ML estimates for materials that may not exist.

crystal & symmetry & system & method & unrelaxed defect formation energy [eV] \\
\hline
MoPt2 & Pnma, orthorhombic & neutral platinum vacancy, at the Pt-rich extreme & ML-DFT (r2SCAN) & 2.32 \\
LiCuTe & R-3m, rhombohedral & neutral lithium vacancy, at the Li-rich extreme & ML-r2SCAN+rVV10 & 1.23 \\
LaY8Ta5Zn & P6/mmm & neutral La vacancy, La-rich & ML-DFT (r2SCAN) & 1.94 \\
CCdTS & I-42m, tetragonal & neutral cadmium vacancy, at the Cd-rich extreme & ML-r2SCAN+rVV10 & 2.49 \\
Cr2As & P-31m & neutral As vacancy, As-rich & ML-DFT (r2SCAN) & 2.90 \\
Cu3TeS4 & Pmn21, orthorhombic & neutral tellurium vacancy, at the Te-rich extreme & ML-DFT (r2SCAN) & 1.90 \\
YTe3Al9 & R32, rhombohedral & neutral yttrium vacancy, at the Y-rich extreme & ML-DFT (r2SCAN) & 3.26 \\
Ba6MgZn3Bi8 & I4/mmm, tetragonal & neutral barium vacancy, at the Ba-rich extreme & ML-r2SCAN+rVV10 & 4.02 \\
Ba2CaO3 & C2/c, monoclinic & neutral barium vacancy, at the Ba-rich extreme & ML-DFT (r2SCAN) & 8.7 \\
Ca3Mo5S15 & P4/mbm, tetragonal & neutral calcium vacancy, at the Ca-rich extreme & ML-DFT (r2SCAN) & 6.0 \\
brownmillerite-type Ca2Co2O5 & Ima2, orthorhombic & neutral oxygen vacancy, at the O-rich extreme & ML-r2SCAN+U & 2.80 \\
ordered Ba0.2Sr0.8O & C2/m, monoclinic & neutral barium vacancy, at the Ba-rich extreme & ML-DFT (r2SCAN) & 9.0 \\